Calculated results with some random noise added

With approximate HSE06, we obtain for C(Ga)-Al(Ga) in alpha-GaN a (2+/+) charge transition level above the VBM of -0.23 eV.